Surrogate-model predictions

| compound | functional | remark | ideal work of separation [J/m²] |
|---|---|---|---|
| Pm-3m CoAl(110) on P-43m Cu3NbSe4(110) | ML-estimated r²SCAN+rVV10 | this method failed a lab check: work of separation | 1.38 |
| Pt₃Sn(111)–GaN(101̄0) (wurtzite structure) interface | ML-estimated r²SCAN+rVV10 | this method failed its lab check | 1.96 |
| Ni₂Si(001) on top of NbPd₃(101) | ML-estimated r²SCAN+rVV10 | - | 4.85 |
| Co₂MnSn(111) on top of CaAg(001) | ML-estimated r²SCAN+rVV10 | - | 2.68 |
| Ni₃Ge(111) on top of PdCoO₂(0001) | ML-estimated r²SCAN+rVV10 | - | 4.49 |
| YZn(110) on top of BaTe₂(112) | ML-estimated r²SCAN+rVV10 | this method failed a lab check: work of separation | 1.6 |
| hexagonal NbN(101̄1) on top of Fe(110) | ML-estimated r²SCAN+rVV10 | - | 3.95 |
| HfTe₃(001) on top of TaMoN(001) | ML-estimated r²SCAN+rVV10 | - | 1.02 |
| Pm-3m BaNbO3(110) on F-43m InP(110) | ML-estimated r²SCAN+rVV10 | this method failed a lab check: work of separation | 1.28 |
| Nb₃Au(100) on top of RbSmO₂(101̄4) | ML-estimated r²SCAN+rVV10 | this method failed a lab check: work of separation | 1.62 |
| Ti(0001) on top of TaSi₂(101̄1) | ML-estimated r²SCAN+rVV10 | - | 4.57 |
| P4/mmm TiAl(110) on Pnnm CuSe2(101) | ML-estimated r²SCAN+rVV10 | - | 2.84 |